- (10-11) Gd2AlO3N surface (R3m): ML-r2SCAN mean of the two principal surface stresses (tension positive) 0.25 N/m